Calculated results with some random noise added

Q: What does approximate HSE06 give for N occupying one O site next to the Mg_Ti substitutional defect in anatase (TiO2)?
A: The energy gain upon Mg_Ti(-2) + N_O(+4) → Mg_Ti–N_O(+2) is 0.61 eV.

Q: What does approximate HSE06 give for a Si vacancy beside a missing O atom in α-quartz SiO2?
A: The binding energy of the complex formed via v_O(0) + v_Si(-1) → v_O–v_Si(-1) is 5.38 eV.

Q: What does approximate HSE06 give for Sn on Si's site next to interstitial Cl in diamond cubic Si (Fd-3m) (remark: Sn_Si–Cl_i(+1) is lower with its parts further apart)?
A: The complex binding energy with E_F at mid-gap is -0.02 eV.

Task: estimate the approximate HSE06 result for Mg on Ga's site next to O on N's site in wurtzite GaN.
Answer: neutral binding energy 4.06 eV